Machine-learning estimates for materials that may not exist (not first-principles results)

* monoclinic Ti4Ge3Si (P2_1/m, No. 11): ML-r²SCAN (remark: without LO-TO splitting) ω_max(Γ) 396 cm^-1
* Sr3Eu4O9 (R3): ML-r²SCAN (remark: without LO-TO splitting) ω_max(Γ) 568 cm^-1
* orthorhombic SrLaAlO4 (P2_12_12_1, No. 19): ML-r²SCAN (remark: without LO-TO splitting) ω_max(Γ) 804 cm^-1
* monoclinic LiFeW2O8 (C2/c, No. 15): ML-r2SCAN+U (remark: without LO-TO splitting) ω_max(Γ) 932 cm^-1
* rhombohedral Ba2SrTeO6 (R-3, No. 148): ML-r²SCAN (remark: without LO-TO splitting) ω_max(Γ) 730 cm^-1
* monoclinic Ra2CoMoO6 (P2_1/c, No. 14): ML-r2SCAN+U (remark: without LO-TO splitting) ω_max(Γ) 770 cm^-1
* monoclinic Ag5Cu3(PO4)4 (C2/c, No. 15): ML-r²SCAN (remark: without LO-TO splitting) ω_max(Γ) 1106 cm^-1
* orthorhombic ZnCd3GaS4O (Ccce, No. 68): ML-r²SCAN (remark: without LO-TO splitting) ω_max(Γ) 507 cm^-1